NdCd(110)/WSe$_{2}$(0001)
functional: ML-r²SCAN+rVV10 with HSE06 band edges
remark: this method failed a lab check; 4f levels left out
hole barrier: 1.00 eV

Pmmn Cu3Ge(001) on P3221 SiO2(10-10)
functional: ML-r²SCAN+rVV10 with HSE06 band edges
remark: this method failed a lab check
hole barrier: 4.03 eV